Surrogate-model predictions

Task: estimate the ML-predicted HSE06 hybrid DFT result for Fe on Al's site next to interstitial N in wurtzite AlN (space group P63mc) (remark: shallow levels aren't counted).
Answer: (2+/+) thermodynamic transition level above the valence band edge 0.51 eV

Q: What does estimated HSE06 hybrid DFT give for Sc on Si's site next to interstitial O in 4H-SiC (space group P63mc)?
A: The binding energy of the complex for Sc_{Si}⁰ + O_{i}⁺ → (Sc_{Si}-O_{i})⁺ (isolated defects minus complex) is 1.5 eV.

Q: What does ML-predicted HSE06 hybrid DFT give for the complex formed by a nitrogen vacancy and a gallium-for-silicon substitution in beta-Si3N4 (space group P6_3/m)?
A: The binding energy of the complex for Ga_{Si}⁻ + V_{N}³⁺ → (Ga_{Si}-V_{N})²⁺ (isolated defects minus complex) is 2.61 eV.

Task: estimate the ML-estimated HSE06 hybrid DFT result for the complex formed by a phosphorus antisite on the indium site and an aluminum-for-indium substitution in zinc-blende InP (space group F-43m).
Answer: binding energy of the complex for Al_{In}⁰ + P_{In}²⁺ → (Al_{In}-P_{In})²⁺ (isolated defects minus complex) -0.03 eV

Q: What does ML-predicted HSE06 hybrid DFT give for C on Mo's site next to Na on Mo's site in 2H-MoS2 (space group P63/mmc) (remark: shallow levels aren't counted)?
A: The (0/−) thermodynamic transition level above the valence band edge is 0.12 eV.

Task: estimate the estimated HSE06 hybrid DFT result for Zn on Sc's site next to interstitial N in cubic Sc2O3 (space group Ia-3).
Answer: binding energy of the complex for Zn_{Sc}⁰ + N_{i}²⁺ → (Zn_{Sc}-N_{i})²⁺ (isolated defects minus complex) 1.69 eV

Task: estimate the estimated HSE06 hybrid DFT result for vacancy-assisted diffusion of substitutional selenium on oxygen sites in HfO2 (space group Pca2_1) (polar orthorhombic, charge state +2).
Answer: migration barrier 2 eV

Q: What does ML-HSE06 hybrid DFT give for the complex formed by cobalt at an interstitial site and a lutetium-for-magnesium substitution in rock-salt MgO?
A: The binding energy of the complex for Lu_{Mg}⁺ + Co_{i}⁰ → (Lu_{Mg}-Co_{i})⁺ (isolated defects minus complex) is 0.28 eV.

Q: What does ML-HSE06 hybrid DFT give for As on N's site next to In on Si's site in Si2N2O (space group Cmc21) (remark: shallow levels aren't counted)?
A: The (0/−) thermodynamic transition level above the valence band edge is 2.6 eV.

Task: estimate the ML-estimated HSE06 hybrid DFT result for the complex formed by sodium at an interstitial site and fluorine at an interstitial site in diamond cubic Si (space group Fd-3m) (remark: shallow levels aren't counted).
Answer: (2+/0) thermodynamic transition level above the valence band edge 0.32 eV

Q: What does ML-estimated HSE06 hybrid DFT give for the complex formed by an indium-for-zinc substitution and an indium-for-zinc substitution in zinc-blende ZnS?
A: The binding energy of the complex for In_{Zn}⁰ + In_{Zn}⁺ → (In_{Zn}-In_{Zn})⁺ (isolated defects minus complex) is 0.12 eV.

Q: What does ML-HSE06 hybrid DFT give for interstitial tungsten diffusion in In2O3 (space group Ia-3) (bixbyite, charge state +6)?
A: The migration barrier is 1.73 eV.

Q: What does ML-HSE06 hybrid DFT give for the complex formed by a gallium vacancy and a potassium-for-gallium substitution in wurtzite GaN (space group P6_3mc)?
A: The binding energy of the complex for Fermi energy at mid-gap (isolated defects minus complex) is 2.16 eV.

Task: estimate the ML-predicted HSE06 hybrid DFT result for Ga on O's site next to N on O's site in α-quartz SiO2 (space group P3221).
Answer: binding energy of the complex for neutral pair from neutral constituents (isolated defects minus complex) 2.82 eV

Task: estimate the ML-predicted HSE06 hybrid DFT result for interstitial molybdenum diffusion in ZrO2 (space group P2_1/c) (monoclinic, charge state +6).
Answer: migration barrier 2.21 eV

Task: estimate the ML-estimated r2SCAN meta-GGA result for interstitial iodine diffusion in GaAs (space group F-43m) (zinc-blende, charge state -1).
Answer: migration barrier 0.94 eV